Task: estimate the ML-r2SCAN result for Ba9NdRu2Au2O17 [P-1].
Answer: energy spacing of the two uppermost valence bands 0.070 eV

Task: estimate the ML-r2SCAN+rVV10 result for Zn(GaH4)2 [P6mm].
Answer: energy spacing of the two uppermost valence bands 0.007 eV

Task: estimate the ML-r2SCAN+rVV10 result for Ac2IBr5 [Pm].
Answer: energy spacing of the two uppermost valence bands 0.035 eV

Task: estimate the ML-r2SCAN+rVV10 result for Cs2Ge2WS8 [Pnma].
Answer: energy spacing of the two uppermost valence bands 0.000 eV

Task: estimate the ML-r2SCAN result for CdGeTeO6 [P6_3/mmc].
Answer: energy spacing of the two uppermost valence bands 0.000 eV

Q: What does ML-r2SCAN+rVV10 give for C10H11NO8Mg [P21]?
A: The energy spacing of the two uppermost valence bands is 0.012 eV.

Q: What does ML-r2SCAN+rVV10 give for RbKAg2Br4 [I222]?
A: The energy spacing of the two uppermost valence bands is 1.378 eV.

Task: estimate the ML-r2SCAN result for SrGa2TiO6 [C2/c].
Answer: energy spacing of the two uppermost valence bands 0.050 eV

Q: What does ML-r2SCAN give for NaGeB3 [R-3m]?
A: The energy spacing of the two uppermost valence bands is 0.175 eV.

Q: What does ML-r2SCAN+rVV10 give for CaGaAlS4 [P4/nbm]?
A: The energy spacing of the two uppermost valence bands is 0.000 eV.

Q: What does ML-r2SCAN give for CsK2MnF5 [P4/mbm]?
A: The energy spacing of the two uppermost valence bands is 0.002 eV.

Q: What does ML-r2SCAN+rVV10 give for Y2Pb2SeSO6F6 [P-1]?
A: The energy spacing of the two uppermost valence bands is 0.077 eV.